Estimates, from a fitted model

For each compound: ML-estimated band-gap energy [electronvolts]; ML-estimated dielectric constant ε_∞
ZnCrS4, 1.48, 7.8
LaH1.74I1.16, 3.34, 5.4
Ag1.96Cs0.04PdBr4, 1.65, 5.0
Ge0.29TePb0.71, 0.36, 31
BaSi(PO4)2, 7.91, 2.8
CaB66, 1.34, 9
ZnPb2O4 (space group P-421c), 1.83, 5.4
Na2Te0.98S0.02, 2.25, 3.9
BaTi0.3Zr0.7O3, 3.55, 4.7
Na3Sr0.3Ba0.7CuSe4, 1.52, 5.2
ZnS0.67Se0.33 (space group F-43m), 3.17, 5.4
Cu2Sb2S5, 1.25, 11
Al0.08Ga0.92Sb, 0.82, 14
C30H38N2Sn2Se2, 2.47, 3.4
CsGdFe0.1Zn0.9S3, 2.99, 4.7
SN1.6As0.4, 3.20, 4.2
Ag2MnO2, 1.36, 6.5
CdHg2Te2.91Se0.09, 0.25, 11
Ba2LaGaO5, 4.89, 3.9
Tl2Si2O7 (space group Fd-3m), 3.06, 4.3
K2Ca2S2.85Se0.15O12, 6.76, 2.4
MnSb0.9Bi0.1S2Br, 1.74, 8
SbC2BrN6, 3.10, 3.8
LaPS2O, 3.27, 5.2
La2WGe0.05N3.95, 2.13, 7.0
TlPt2S0.6Se2.4, 0.90, 12
GaAlS2, 2.57, 6.2
Mn0.54Co0.46PS3, 2.12, 6.3
Zn0.75Mn0.25Sb2Cl2O3, 2.91, 4.2
In0.29Ga0.71N, 2.35, 5.4
Pb0.5Sr0.5S, 1.95, 7.3
Gd2.04La0.96SbO3, 0.95, 8